1. HfMn₆P₄ in P-6m2, #187: ML-DFT (r2SCAN) interband ε2 (1.5 eV) 26
2. YMgZn4 in F-43m: ML-DFT (r2SCAN) interband ε2 (1.5 eV) 43
3. CrRhGa in I4mm, #107: ML-DFT (r2SCAN) interband ε2 (1.5 eV) 26
4. BaNiSn₂ in R-3m, #166: ML-DFT (r2SCAN) interband ε2 (1.5 eV) 12
5. Ag3Ga2Sn2 in C2/m: ML-DFT (r2SCAN) interband ε2 (1.5 eV) 34
6. ScVZn₄ in F-43m, #216: ML-DFT (r2SCAN) interband ε2 (1.5 eV) 25
7. BaNiRhZn in R3m, #160: ML-DFT (r2SCAN) interband ε2 (1.5 eV) 18
8. La₄TaNb₁₂Al₅Ag₁₆ in Cc, #9: ML-DFT (r2SCAN) interband ε2 (1.5 eV) 32